Estimates from a network trained on simulations for known or invented materials (not simulated directly)

At the ML-r2SCAN level, BaCa4Al2O7F2 [P3] shows a G of 56 GPa.
At the ML model of the study of adsorption in HSE06+D4 (starting from r2SCAN's structures) level, the (110) surface of Bi3FeO6 [Cmc21] shows a H* adsorption energy ΔE<sub>ads</sub> (hybrid DFT, HSE06+D4) of -0.53 eV.
At the ML-r2SCAN level, crystalline BeTi on amorphous ZrO2 with 4.5 O/nm² between them (remark: a learned potential made the glass; this method failed a lab check) shows an eWF of 3.62 eV.
At the ML-r2SCAN level, NdAl3(BO3)4 [R32] shows a high-frequency dielectric constant ε<sub>∞</sub> of 3.15.
At the ML-r2SCAN+rVV10 level, bilayer MgBr2 (remark: this method failed a lab check) shows a work of separation of 0.175 J m-2.
At the ML-r2SCAN+rVV10 with HSE06 band edges level, cubic ZnSe(100) with an orthorhombic SrZrO<sub>3</sub>(010) overlayer shows a valence band offset of SrZrO<sub>3</sub> with respect to ZnSe of -1.51 eV.
At the ML-r2SCAN+rVV10 level, amorphous Si68La25Co7 oxide (remark: a learned potential made the glass) shows a formation energy E<sub>f</sub> of -3.14 eV per atom.
According to ML-r2SCAN, a-ZrO<sub>2</sub> with a Hf<sub>3</sub>Mo metal gate, interfacial oxygen 4.5 nm⁻² (remark: a learned potential made the glass) has an unrelaxed W<sub>sep</sub> of 3.89 J m-2.
At the ML model of a dielectric-dependent hybrid with spin–orbit coupling level, the interface of SrTi<sub>0.75</sub>Sn<sub>0.25</sub>O<sub>3</sub> with SrHfO<sub>3</sub> (substrate: NdGaO<sub>3</sub>(001)) (remark: this method failed a lab check) shows a conduction band offset of SrHfO<sub>3</sub> with respect to SrSn<sub>0.25</sub>Ti<sub>0.75</sub>O<sub>3</sub> of 2.15 eV.
At the ML-r2SCAN+rVV10 level, Sr<sub>2</sub>Sn<sub>2</sub>As<sub>2</sub>P [C2/m, #12] shows a bulk elastic modulus of 42.0 GPa.
According to ML-r2SCAN, a single copper impurity atom in palladium has an enthalpy of solution from the pure element of -0.19 eV.
According to ML-r2SCAN+rVV10, tetragonal Sr<sub>3</sub>Ti<sub>2</sub>O<sub>7</sub>(001) deposited on rhombohedral NaYS<sub>2</sub>(10-14) (remark: this method failed a lab check) has a work of separation of 1.16 J m-2.
According to ML-r2SCAN, Sr<sub>2</sub>AuIn<sub>3</sub>Ti<sub>4</sub> [P-4m2, #115] has a bulk elastic modulus of 62 GPa.
According to ML-r2SCAN, orthorhombic strontium monouranate has an electron effective mass m* of 19.3 m_e.
According to ML-r2SCAN, the (01-1) surface plane of distrontium stannate [P1, #1] (from the bulk band edges) has an ionization energy of 4.85 eV.
According to ML-HSE06 with spin–orbit coupling, the interface of Cd<sub>0.5625</sub>Hg<sub>0.4375</sub>Te with MgTe (substrate: CdTe(110)) (remark: this method failed a lab check) has a valence band offset of Hg<sub>0.4375</sub>Cd<sub>0.5625</sub>Te with respect to MgTe of 0.90 eV.
At the ML-r2SCAN level, OsIr<sub>7</sub> [Fm-3m, #225] shows a predicted VBM–CBM gap of 0.00 eV.
According to ML-r2SCAN, Fe<sub>63</sub>Ni<sub>24</sub>B<sub>13</sub> glass (remark: a learned potential made the glass) has a formation energy E<sub>f</sub> of 0.04 eV per atom.
At the ML-HSE06 with spin–orbit coupling level, In0.9375Ga0.0625As/Zn0.9375Mg0.0625Se on InAs(001) (remark: this method failed a lab check) shows a conduction band offset of Zn<sub>0.9375</sub>Mg<sub>0.0625</sub>Se with respect to In<sub>0.9375</sub>Ga<sub>0.0625</sub>As of 0.73 eV.
At the ML-HSE06 with spin–orbit coupling level, GaAs0.8125Sb0.1875/In0.5Al0.5P on In0.125Al0.875As(110) (remark: this method failed a lab check) shows a valence band offset of GaAs<sub>0.8125</sub>Sb<sub>0.1875</sub> with respect to In<sub>0.5</sub>Al<sub>0.5</sub>P of 0.97 eV.
According to ML-r2SCAN, Y<sub>2</sub>PdGe<sub>6</sub> [Cmmm, #65] has a G of 53 GPa.
At the ML-r2SCAN+rVV10 with HSE06 band edges level, C on S's site in AsS [Pbcn] (in the growth that favours it most) (remark: further charges may be stable) shows a defect formation energy with E<sub>F</sub> halfway between the VBM and CBM of 2.89 eV.
At the ML-HSE06 with spin–orbit coupling level, the interface of In<sub>0.9375</sub>Ga<sub>0.0625</sub>As<sub>0.375</sub>P<sub>0.625</sub> with In<sub>0.1875</sub>Ga<sub>0.8125</sub>As<sub>0.9375</sub>Sb<sub>0.0625</sub> (substrate: GaSb(001)) (remark: this method failed a lab check) shows a conduction band offset of In<sub>0.1875</sub>Ga<sub>0.8125</sub>As<sub>0.9375</sub>Sb<sub>0.0625</sub> with respect to In<sub>0.9375</sub>Ga<sub>0.0625</sub>As<sub>0.375</sub>P<sub>0.625</sub> of -0.16 eV.
At the ML-r2SCAN+rVV10 with HSE06 band edges level, 1L PdSe<sub>2</sub>/Co(0001) (remark: this method failed a lab check) shows an electron Schottky barrier of 1.05 eV.